Machine-learning estimates for known or invented materials (not first-principles results):

| formula | space group | method | electronic polarisability [Å³ per formula unit] |
|---|---|---|---|
| Co2 O11 Si4 | P-1, triclinic | ML-HSE06 | 20 |
| Y16MnW7O48 (yttrium manganese tungsten oxide) | P1, triclinic | ML-r²SCAN and HSE06 | 63 |
| Sr2SiO4 | Pnma | ML-HSE06 | 10 |
| ZnBi2F8 (zinc bismuth fluoride) | P21/c, monoclinic | ML-HSE06 | 14 |
| Sr3LaRhO6 (strontium lanthanum rhodium oxide) | R-3c, rhombohedral | ML-HSE06 | 20 |
| CrFeAs2P2O12 | I-4c2 | ML-HSE06 | 23 |
| N7 Na1 P4 | Pnma, orthorhombic | ML-HSE06 | 15 |
| Al2 Ge1 O16 Te4 Y2 | C2, monoclinic | ML-r2SCAN | 39 |
| Ca2TiWO6 (calcium titanium tungsten oxide) | P21/c, monoclinic | ML-HSE06 | 18 |
| Cu1 H1 O4 V1 | I4mm, tetragonal | ML-r²SCAN and HSE06 | 9 |
| Cu1 Fe1 O6 Se2 | Pmn21, orthorhombic | ML-HSE06 | 16 |
| GdSb4Au3O12 | P1 | ML-r2SCAN | 42 |
| Au1 O1 Ta1 Te1 | Cc, monoclinic | ML-r²SCAN and r²SCAN+rVV10 | 16 |
| Al1 Ca2 O6 P1 | C2/m, monoclinic | ML-r2SCAN | 10 |
| BaP2O6 | Pbam | ML-r2SCAN | 11 |
| Ba2MgLa6O12 (barium magnesium lanthanum oxide) | R-3, rhombohedral | ML-HSE06 | 41 |
| Rb3MnCrO8 (rubidium manganese chromium oxide) | R3m, rhombohedral | ML-HSE06 | 20 |
| O5 Pr1 Sc1 Si1 | C2/c, monoclinic | ML-r2SCAN | 11 |
| Mg1 O8 S2 Sr1 | P-1, triclinic | ML-r2SCAN | 12 |
| Sr3BiVO8 (strontium bismuth vanadium oxide) | R3m, rhombohedral | ML-PBEsol+U | 24 |
| Br4 H2 O2 Rb2 Se1 | Cmc21, orthorhombic | ML-HSE06 | 28 |
| H1 Nd1 Se1 | P4/nmm, tetragonal | ML-r2SCAN | 10 |
| Al3 Gd1 O32 Se8 V4 | C2/m, monoclinic | ML-HSE06 | 58 |
| Ho2ZnHf4O12 (holmium zinc hafnium oxide) | P-1, triclinic | ML-HSE06 | 28 |
| SrMn(AsO4)2 | C2/m | ML-r²SCAN+U and HSE06 | 18 |
| Bi2TiMoO8 (bismuth titanium molybdenum oxide) | I-4, tetragonal | ML-HSE06 | 24 |
| Cr1 La1 O6 Te1 | P-31c, trigonal | ML-HSE06 | 14 |
| bismuth orthoborate (BiBO3) | P21/c, monoclinic | ML-HSE06 | 8 |
| MgMnV5O12 (magnesium manganese vanadium oxide) | P1, triclinic | ML-HSE06 | 31 |
| YCo3O6 | C2/m | ML-r²SCAN+U | 15 |
| O25 Se2 Sr1 W6 Zr2 | P-1, triclinic | ML-r²SCAN and r²SCAN+rVV10 | 53 |
| BaLaCuS3 (barium lanthanum copper sulfide) | Cmcm, orthorhombic | ML-HSE06 | 22 |